# Properties predicted by machine learning

Within ML-r2SCAN meta-GGA, SrZnGe2O6 (C2/c) (at 300 K) is found to have a frequency below which heat is carried (50%) of 59.4 cm-1. Ag<sub>2</sub>P<sub>3</sub>Pt<sub>2</sub> (Pmn2<sub>1</sub>) was studied in ML-r2SCAN meta-GGA, where its interband ε2 (1.25 eV) equals 14.0. Within ML-r2SCAN meta-GGA, La<sub>6</sub>Sn<sub>3</sub>HPdPt<sub>10</sub> (Pmm2) is found to have a colour CIELAB (L*) of 74.9. Within ML-r2SCAN meta-GGA, HfCu<sub>2</sub>Bi<sub>2</sub>O<sub>4</sub>Se<sub>2</sub> (I4/mmm) is found to have an estimated least direct gap of 0.72 eV. Within ML-r2SCAN meta-GGA, BaCoCu<sub>2</sub>S<sub>4</sub> (I-42m) is found to have a mean sound speed of 2.55 km/s. Hf3Ni (Pm-3n) was studied in ML-r2SCAN meta-GGA, where its vibrational free energy (298 K) equals -55 meV/atom. A vacancy on the sulfur sublattice (V<sub>S</sub>) in tantalum trisulphide (TaS<sub>3</sub>) (P-1) was studied in ML-DD-RSH-CAM (remark: further charges may be stable), where its transition level below conduction band (+1/0) equals 0.60 eV. Rh<sub>4</sub>Y<sub>2</sub>Ca<sub>3</sub>O<sub>12</sub> (Cm) was studied in ML-r2SCAN+U and HSE06, where its strongest infrared line's intensity equals 2030 km/mol. Within ML-r2SCAN meta-GGA, HfGa<sub>2</sub>O<sub>5</sub> (P2<sub>1</sub>) is found to have a refractive index of 1.97. Al<sub>2</sub>Ca<sub>2</sub>GeO<sub>7</sub> (P2<sub>1</sub>) was studied in ML-r2SCAN meta-GGA, where its largest longitudinal d equals 3.7 pC/N. Ag<sub>3</sub>Al<sub>3</sub>Ca<sub>8</sub>Sb<sub>5</sub>Br<sub>13</sub> (P2<sub>1</sub>) was studied in ML-r2SCAN+rVV10 shifted to the HSE06 gap, where its onset of direct absorption at 10 per μm equals 2.59 eV. Within ML-r2SCAN+U, SrMn3O4 (Pmmm) is found to have an electron density of states mass of 0.36 m_e.